Rough figures, taken from calculations and perturbed at random.

Note that the approximate r²SCAN segregation energy per defect for a Σ13(510) Mo grain boundary with S at interstitial site 1 and substitutional O at the tight site is about -2.31 eV.
As for a Σ5(310) boundary in copper with S occupying interstice 1 and O occupying interstice 2, the segregation energy per defect with approximate r²SCAN (VASP, on a learned potential's structure, mesh ang: 32) comes out at about -1.18 eV.
The value we adopt for the approximate r²SCAN segregation energy per defect of a Σ9(221) grain boundary in Cu with substitutional S at the loose site (2-fold supercell) is about -0.75 eV.
Applied to a (10-11) grain boundary in ruthenium with oxygen occupying interstice 2 and replacing the host atom at the compressed site, approximate r²SCAN (VASP, on a learned potential's structure, cutoff ev: 450, grain ang: 15, mesh ang: 45, relaxed ang: 10, semicore: True) gives the segregation energy per defect as -1.24 eV.
The value we adopt for the approximate r²SCAN segregation energy per defect of a Σ13(320) grain boundary in Rh with S at interstitial site 1, Si at the roomy substitutional site and P at the tight substitutional site is about -0.61 eV.
If approximate r²SCAN (Ansatz, on a learned potential's structure, mesh ang: 24, spin orbit: True) is used for a Σ5(210) grain boundary in Ir with Cl for its roomy atom, the resulting segregation energy per defect is -2.3 eV.
Here the segregation energy per defect for a Σ11(113) grain boundary in Cu with O in hole 1, in a 2-fold cell is given by approximate r²SCAN (VASP, on a learned potential's structure, coarse mesh) as -0.3 eV.
In the approximate HSE06 (Ansatz, on a learned potential's structure, coarse mesh) description of a Σ19(331) grain boundary in Rh with N in hole 1, the segregation energy per defect is about -1.1 eV.
The approximate r²SCAN (Ansatz, on a learned potential's structure, mesh ang: 32) value of the segregation energy per defect for a Σ13(510) grain boundary in Cu, second form, with S in hole 2 is about -0.6 eV.
The approximate r²SCAN (VASP, on a learned potential's structure, cutoff ev: 450, mesh ang: 32, semicore: True) result for the segregation energy per defect of a Σ5(310) grain boundary in Mo with its roomy atom taken out and its tight atom taken out is -3.3 eV.
At the approximate LDA (Quantum ESPRESSO, on a learned potential's structure) level, the segregation energy per defect for Cu Σ7(123) GB + S_i (site 1) + S_i (site 2) is -1.2 eV.
Density functional theory with approximate LDA (Quantum ESPRESSO, on a learned potential's structure) puts the segregation energy per defect for Mo Σ3(112) GB + V_Mo (loose site, 2× cell) at -0.4 eV.
If approximate r²SCAN is used for a Σ11(113) grain boundary in Cu with B at interstitial site 1 and H at interstitial site 2, the resulting segregation energy per defect is -0.52 eV.
